| compound | theory | remark | result |
|---|---|---|---|
| amorphous 45Al2O3–30Y2O3–25Ga2O3 (mol%) | ML-r2SCAN | a learned potential made the glass | predicted gap with tail states 3.92 eV |
| PdAs2 deposited on diamond (110) | ML-r2SCAN | - | interface energy 4.35 J/m² |